# Neural-network predictions for real and hypothetical materials (not calculations)

1. tetragonal Pu₃SBr₇ (space group I4₁/acd), 300 K: ML-r2SCAN+rVV10 monoisotopic lattice thermal conductivity 0.73 W/m·K
2. tetragonal Ca₂Zn₃Cu₃SiGe₃O₁₆ (space group P4/nbm): ML-DFT-r2SCAN hole effective mass 6.5 m₀
3. Zr-terminated Zr₂SnC (0001)/Ir (001) interface: ML-r2SCAN+rVV10 (remark: this method failed a lab check) interfacial cleavage energy 6.16 J m⁻²
4. cubic Y₃Sc₅O₁₂ (space group Ia3̄d), 300 K: ML-DFT-r2SCAN monoisotopic lattice thermal conductivity 2.55 W/m·K
5. PtAs₂ (100) (Pa3̄)/Si (100) (Fd3̄m) heterojunction, fit 4: ML-r2SCAN+rVV10 with HSE06 band edges barrier height for holes going from PtAs₂ to Si -0.08 eV
6. ZrO₂ covered by FeW, with 4.5 interfacial O atoms per nm²: ML-DFT-r2SCAN (remark: a learned potential made the glass) unrelaxed work of adhesion 3.12 J m⁻²
7. hexagonal Tl₂SiO₃ (space group P6₃/mmc): ML-HSEsol estimated bandgap 2.72 eV
8. TiTe₂/1L MoSe₂: ML-r2SCAN+rVV10 rigid work of separation 0.28 J m⁻²
9. monoclinic SrTmF₅ (space group C2/c): ML-DFT-r2SCAN electron band mass 0.62 m₀
10. Au₃In in contact with O-terminated diamond (001): ML-r2SCAN with HSE06 band edges (remark: this method failed a lab check) n-type Schottky barrier height 3.08 eV
11. monoclinic KYbCr₂O₈ (space group C2/m): ML-DFT-r2SCAN electron band mass 28 m₀
12. triclinic Sb₁₆O₂₁Te₃ (space group P1̄), Te/O site exchange, charge: 0: ML-r2SCAN+rVV10 site-exchange energy for two neighboring atoms 2.45 eV